The following values are all machine-learning estimates of the named functional's results, rather than calculations or measurements. Some random noise has been added.

For the attachment energy (one extra neutral interstitial joining a neutral cluster, positive if bound) of a vacant site bordered by two N in substitutional positions in diamond-cubic germanium after capturing one platinum atom in an interstitial position, ML-predicted hybrid DFT (HSE06) yields 2.9 eV.
Density functional theory with ML-predicted hybrid DFT (HSE06) puts the binding energy of the complex for neutral pair from neutral constituents (isolated defects minus complex) for the Bi_{O}–W_{i} center in cubic yttrium oxide at 3.36 eV.
In this work, the work of separation (relaxed, with the impurity staying on whichever surface gives the lower energy) for the Al(111)/ε-TaN-type TaN(11-20) interface with 12.3 carbon atoms per square nanometre (remark: this method has passed no lab check, and failed one on pairs that react) at the ML-predicted r2SCAN+rVV10 level is 1.7 J m-2.
For the Cu(111)/MgB<sub>2</sub>(10-11) boundary decorated with boron at 13.3 atoms per nm² (remark: not checked against measurements), the work of separation at the ML-predicted DFT (r2SCAN) level of theory is about 2.1 J m-2.
The ML-predicted hybrid DFT (HSE06) value of the total cluster binding energy for a single NBi3V defect in α-Ge (remark: all defects neutral) is about 6.69 eV.
With the ML-predicted r2SCAN+rVV10 functional, the interfacial work of separation for Ta(110) on AlF<sub>3</sub>(10-10) with boron at an areal density of 10.8 nm^-2 trapped beneath the film (remark: this method failed a lab check: a work of adhesion's change between two substrates) works out to 0.7 J m-2.
Within the ML-predicted r2SCAN+rVV10 approximation, the relaxed work of separation (cost per unit area of detaching the film, with the impurity on the more favourable face) for the Sr(001)/YSi(010) interface with carbon at an areal density of 6.4 nm^-2 (remark: this method has passed no lab check, and failed one on pairs that react) takes the value about 1.4 J m-2.
With exchange and correlation described by ML-predicted hybrid DFT (HSE06), the binding energy Eb (neutral defects, > 0 is attractive) for the Re–Na complex (Re_Cd–Naᵢ) in CdTe is 0.1 eV.
